Surrogate-model predictions

Q: What does estimated r²SCAN+rVV10 give for cubic KZnF3(100) grown on cubic GaAs(100)?
A: The work of separation is 0.86 J/m².

Q: What does estimated r²SCAN+rVV10 give for Pb(111) bonded to NbO(110) (remark: this method has passed no lab check, and failed one on pairs that react)?
A: The work of separation is 1.84 J/m².

Task: estimate the estimated r²SCAN+rVV10 result for γ′-Cu3Al(100) grown on tetragonal BaAu2O4(110) (remark: this method failed a lab check: work of separation).
Answer: work of separation 3.1 J/m²

Q: What does estimated r²SCAN+rVV10 give for hexagonal HfB2(10-11) grown on orthorhombic BaCeO3(001) (remark: this method failed a lab check: work of separation)?
A: The work of separation is 2.12 J/m².

Task: estimate the estimated r²SCAN+rVV10 result for monoclinic TaS3(10-2) grown on cubic NaF(100) (remark: this method failed a lab check: work of separation).
Answer: work of separation 0.17 J/m²

Task: estimate the estimated r²SCAN+rVV10 result for P42/mnm RuO2(100) on Pna21 BeSiN2(010) (remark: this method failed a lab check: work of separation).
Answer: work of separation 1.99 J/m²

Q: What does estimated r²SCAN+rVV10 give for Pt(111) bonded to Mo2B(101) (remark: this method has passed no lab check, and failed one on pairs that react)?
A: The work of separation is 4.94 J/m².

Q: What does estimated r²SCAN+rVV10 give for cubic ScPd3(110) grown on tetragonal InGaSb2(100) [zincblende (110)] (remark: this method failed a lab check: work of separation)?
A: The work of separation is 2.3 J/m².

Q: What does estimated r²SCAN+rVV10 give for cubic Nb3Sn(111) grown on C15 MgCu2(111)?
A: The work of separation is 3.08 J/m².

Task: estimate the estimated r²SCAN+rVV10 result for C15 LuIr2(110) grown on B2 VTc(111).
Answer: work of separation 5.41 J/m²

Task: estimate the estimated r²SCAN+rVV10 result for trigonal Ti2O(10-10) grown on fcc Cu(100).
Answer: work of separation 4.04 J/m²

Q: What does estimated r²SCAN+rVV10 give for Immm V3B4(110) on Cmcm VB(010)?
A: The work of separation is 5.57 J/m².

Task: estimate the estimated r²SCAN+rVV10 result for Cu(111) bonded to Li2O(110) (remark: this method failed a lab check: a work of adhesion's change between two substrates).
Answer: work of separation 1.19 J/m²

Q: What does estimated r²SCAN+rVV10 give for I4/mmm TaNi2(112) on F-43m HfPdSn(100) (remark: this method failed a lab check: work of separation)?
A: The work of separation is 3.84 J/m².

Q: What does estimated r²SCAN+rVV10 give for tetragonal TaAs(001) grown on rhombohedral B13C2(01-12)?
A: The work of separation is 5.05 J/m².

Q: What does estimated r²SCAN+rVV10 give for tetragonal Ba2ZrO4(001) grown on cubic GeTe(100)?
A: The work of separation is 0.87 J/m².

Q: What does estimated r²SCAN+rVV10 give for tetragonal WB(001) grown on monoclinic CuNbO3(110) (remark: this method failed a lab check: work of separation)?
A: The work of separation is 1.53 J/m².

Q: What does estimated r²SCAN+rVV10 give for P4/mmm NbIr(110) on R-3m SrUO4(01-12) (remark: this method failed a lab check: work of separation)?
A: The work of separation is 2.25 J/m².

Task: estimate the estimated r²SCAN+rVV10 result for Y(0001) bonded to Y2SiO5(001) (remark: this method failed a lab check: a work of adhesion's change between two substrates).
Answer: work of separation 1.52 J/m²

Task: estimate the estimated r²SCAN+rVV10 result for P6/mmm SrPd5(11-21) on Fm-3m Rh(111).
Answer: work of separation 3.37 J/m²

Q: What does estimated r²SCAN+rVV10 give for tetragonal MnIr(101) grown on cubic BAs(110) (remark: this method failed a lab check: work of separation)?
A: The work of separation is 2.56 J/m².

Q: What does estimated r²SCAN+rVV10 give for hexagonal NbB2(0001) grown on monoclinic YTaO4(001) (remark: this method failed a lab check: work of separation)?
A: The work of separation is 2.36 J/m².

Q: What does estimated r²SCAN+rVV10 give for orthorhombic NiSi(001) grown on orthorhombic Pt2Ge3(201)?
A: The work of separation is 2.41 J/m².

Task: estimate the estimated r²SCAN+rVV10 result for Bi(0001) on HfGeO4(001) (scheelite structure) (remark: this method failed a lab check: a work of adhesion's change between two substrates).
Answer: work of separation 0.28 J/m²